Values estimated by a neural network (not calculations):

LiBiP2S6 (P-1), (101) surface plane, from the bulk band edges by ML-r²SCAN+rVV10 => E_vac − E_VBM 6.22 eV
SrHgAs2O7 (P-1), (100) surface, from the bulk band edges by ML-r²SCAN => E_vac − E_VBM 7.02 eV
MgZnMo4W2Se12 (C2/c), (001) surface plane, from the bulk band edges by ML-r²SCAN+rVV10 => E_vac − E_VBM 4.68 eV
LiCdP (Pnma), (101) surface plane, from the bulk band edges by ML-HSE06 => E_vac − E_VBM 3.83 eV